crystal	space group	method	remark	result
Ge27Si16Se34Te23 glass	-	ML-r²SCAN+D3	a learned potential made the glass	ΔE_f -0.12 eV atom⁻¹
Co12CsSi4Te8	#6	ML-r²SCAN+rVV10	-	modulus of rigidity (G) 22.3 GPa
monolayer SnSe2 on Nb(110)	-	ML-r²SCAN+rVV10 with HSE06 band edges	this method failed a lab check	electron injection barrier 0.59 eV
PuKRbO4	#63	ML-r²SCAN+rVV10	-	modulus of rigidity (G) 30.8 GPa
Au17Ag9Ca	#44	ML-r2SCAN	-	ω_p 5.74 eV
BaMgCaZn	P2/m	ML-r2SCAN	-	ω_p 3.20 eV
WC-type RuC	-	ML-PBEsol	-	bulk resistivity at room temperature 7.1 μΩ-cm
V4CSi3	#148	ML-r2SCAN	-	E_f -0.55 eV atom⁻¹